Provenance: each value below was estimated by a machine-learned model emulating the named method, and none was calculated or measured. Some random noise has been added.

For the total association energy (energy released when the vacancy and all dopants come together, all species neutral) for the Mg3InV cluster in silicon (Si), the surrogate HSE06 hybrid DFT value is about 6.2 eV.
The predicted E_bind for neutral pair from neutral constituents (energy released on pairing) for the Ga_Ge–Cu_Ge pair in zinc-blende Si0.5Ge0.5 (F-43m, an ordered alloy), using surrogate HSE06 hybrid DFT, is 0.46 eV.
For a vacant site bordered by three Zn and one Ga in substitutional positions in Si-I, the total binding energy (energy released on assembling the neutral cluster from isolated neutral defects) expected from surrogate HSE06 hybrid DFT is about 6.68 eV.
Note on a W–Cr defect pair (W_{Si}–Crᵢ) in zinc-blende Si₀.₅Ge₀.₅ (an ordered alloy): E_bind for neutral pair from neutral constituents (isolated defects minus complex) with surrogate HSE06 hybrid DFT is about 1.95 eV.
The predicted pairing energy for neutral pair from neutral constituents (positive means attraction) for an O interstitial defect next to an In substitutional on Si in zinc-blende SiGe (an ordered alloy), using surrogate HSE06 hybrid DFT, is -0.10 eV.
